Estimates, from a fitted model

# ML-estimated bandgap [eV]; ML-estimated Debye temperature [K]; ML-estimated volume per atom V₀ [Å³ per atom]; ML-estimated Young's modulus [gigapascals]
La2O9SrTa2 is 4.32 392 14.24 170
K2Al2Sc2O7 is 5.56 548 13.44 140
As1 Ca1 Na1 is 1.45 328 25.0 64
ordered K2.5Na0.5CeSe3O12 is 3.90 283 16.24 44
Cl2 Mg2 O5 Te2 is 4.34 296 16.66 60
Ba3NdNb3O12 is 4.04 385 14.63 150
Cu2GeS1.57Se1.43 is 1.33 277 20.0 74
CsBiS1.92O0.08 is 1.45 136 32.8 26
Ag1 Er2 K1 Se4 is 1.89 209 26.0 62
Cs0.01Rb0.99YS2 is 4.00 294 27.1 71
K2ZnTe0.3S1.7 is 3.34 228 28.1 32
In2 Os1 is 0.13 289 19.15 180
Dy2 K2 O10 Zr3 is 4.96 497 14.22 180
C2 Mn1 N4 Zn1 is 3.61 385 12.54 74
YBrO is 5.78 261 20.2 66
Ba1 Ge1 S4 Zn1 is 3.55 254 25.3 51
Ga1 Na1 Se8 Si3 is 2.83 207 25.7 35
cubic ordered Al0.25Ga0.75Sb (F-43m) is 0.98 276 28.5 79
EuMgSnS4 is 2.04 257 24.5 56
Ge1 S3 Se6 Sn3 Te2 is 1.48 177 28.0 32
Lu2 Se4 Sr1 is 2.32 222 26.5 75
Cs2LuGaSe4 is 2.69 143 33.0 28
Al5 Cs1 Hg4 S12 is 2.85 204 24.1 45
LiSb0.2Sm0.8Te2 is 0.91 197 28.2 51
Li2Zn(SnS3)2 is 2.91 271 22.3 47
Eu1 O6 Ti1 V1 is 2.86 439 12.62 140
As2 Cs2 Pd1 Se6 is 1.29 136 31.4 19
KO0.2Br0.8 is 3.36 177 32.1 22
tetragonal Mg3 Ni1 Te4 (P-4m2) is 1.06 190 28.6 39
In1 O6 Rb1 W2 is 1.28 349 13.92 160
orthorhombic B3 K1 O5 (P2_12_12_1) is 7.04 450 11.85 61
Ba0.7Ca0.3Mn2Sb2 is 0.36 211 27.8 55